These calculated values have been blurred a little, so none is exact.

As for C substituting for O neighboring N substituting for O in HfO2 (hafnium dioxide) (Pca21), the metastable transition level above valence band (+2/+1) with approximate r2SCAN meta-GGA comes out at 2.43 eV.
For the metastable transition level above valence band (-1/-2) of Ti substituting for Hf neighboring H at an interstitial site in monoclinic hafnium dioxide, approximate r2SCAN meta-GGA yields about 3.70 eV.
As for Ge substituting for La neighboring Ge substituting for La in hexagonal lanthanum(III) oxide, the metastable transition level above valence band (-1/-2) with approximate HSE06 hybrid DFT comes out at 2.38 eV.
For the metastable transition level above valence band (-2/-3) of C on O's site next to F on O's site in α-Al2O3 (R-3c), approximate r2SCAN meta-GGA yields about 6.32 eV.
If approximate r2SCAN meta-GGA is used for C substituting for O neighboring La substituting for Hf in HfO2 (hafnium dioxide) (Pca21), the resulting metastable transition level above valence band (+2/+1) is 1.90 eV.
For C substituting for O neighboring Hf substituting for In in bixbyite indium sesquioxide (Ia-3) (remark: the host may rearrange around C_O–Hf_In(+5); C_O–Hf_In(+5) may not be converged), the approximate r2SCAN meta-GGA metastable transition level above valence band (+6/+5) is -0.9 eV.
